Specification: ML-estimated transverse sound velocity of Ba2CaBr6, 1.68 km/s